Surrogate-model predictions

Formula; Theory; Remark; Work of separation W_sep [J/m2]
Pnma PtSi(100) on P21/c Ca3WO6(001); ML-predicted r²SCAN+rVV10; this method failed a lab check: work of separation; 2.1
orthorhombic V₃B₄ (001) on top of cubic MgRh₂O₄ (100); ML-predicted r²SCAN+rVV10; this method failed a lab check: work of separation; 4.85
Pnma SrRuO3(010) on Cmcm Sr2Ta2O7(010); ML-predicted r²SCAN+rVV10; this method failed a lab check: work of separation; 1.43
tetragonal TaP (001) on top of tetragonal MnF₂ (100); ML-predicted r²SCAN+rVV10; this method failed a lab check: work of separation; 2.36
film of Zr (0001) on CaMoO₄ (112) (scheelite structure); ML-predicted r²SCAN+rVV10; this method failed a lab check: a work of adhesion's change between two substrates; 2.7
rock-salt LaBi (100) on top of NaTl-type LiGa (110); ML-predicted r²SCAN+rVV10; -; 0.9
pyrite-type PdAs₂ (100) on top of hexagonal NbAu₂ (112̄0); ML-predicted r²SCAN+rVV10; -; 2.59
trigonal IrGe₄ (101̄1) on top of trigonal HfSe₂ (0001); ML-predicted r²SCAN+rVV10; this method failed a lab check: work of separation; 0.35
orthorhombic Ni₂Ge (101) on top of β-BaCu₄S₃ (011); ML-predicted r²SCAN+rVV10; this method failed a lab check: work of separation; 1.65
rhombohedral Ga₂O₃ (011̄2) on top of M'-GdTaO₄ (001); ML-predicted r²SCAN+rVV10; -; 2.27
Pnma YF3(010) on Fm-3m HfO2(111); ML-predicted r²SCAN+rVV10; -; 1.05
rhombohedral Sb₂Te₃ (0001) on top of zircon-type CaCrO₄ (100); ML-predicted r²SCAN+rVV10; -; 0.32
C2/m Al2O3(100) on P4/nmm BaZrN2(001); ML-predicted r²SCAN+rVV10; -; 0.68
tetragonal TiAl (110) on top of L12 NbIr₃ (100); ML-predicted r²SCAN+rVV10; -; 6.55
Imm2 Cu2SnTe3(010) on Fm-3m K2Pt(110); ML-predicted r²SCAN+rVV10; this method failed a lab check: work of separation; 0.94
cubic TiRu (100) on top of tetragonal Zr₉S₂ (001); ML-predicted r²SCAN+rVV10; -; 5.28
cubic V₃Sb (110) on top of orthorhombic FeP₂ (010); ML-predicted r²SCAN+rVV10; this method failed a lab check: work of separation; 5.11
cubic SrS (100) on top of cubic CaS (100); ML-predicted r²SCAN+rVV10; -; 0.36
C15 YPt₂ (110) on top of orthorhombic Ru₂Si (010); ML-predicted r²SCAN+rVV10; -; 3.8
monoclinic Hf₂Te (100) on top of rhombohedral ZnTiO₃ (101̄4); ML-predicted r²SCAN+rVV10; this method failed a lab check: work of separation; 1.7
cubic TaN (100) on top of fcc Th (111); ML-predicted r²SCAN+rVV10; -; 2.48
rhombohedral RbTmO₂ (0001) on top of orthorhombic Ca₃SiO (110); ML-predicted r²SCAN+rVV10; -; 0.38
hexagonal LiPd (101̄0) on top of orthorhombic InSbS₃ (001); ML-predicted r²SCAN+rVV10; this method failed a lab check: work of separation; 1.55
fcc Rh (110) on top of trigonal SiTe₂ (011̄1); ML-predicted r²SCAN+rVV10; -; 3.32